At the ML-r2SCAN+rVV10 with HSE06 band edges level, the nickel monoaluminide (110)/lead tungstate (101) interface shows an electron barrier of 1.74 eV.
At the ML-r²SCAN level, apatite-type Ba5V3O12Cl shows a mean electron mass of 15.3 electron masses.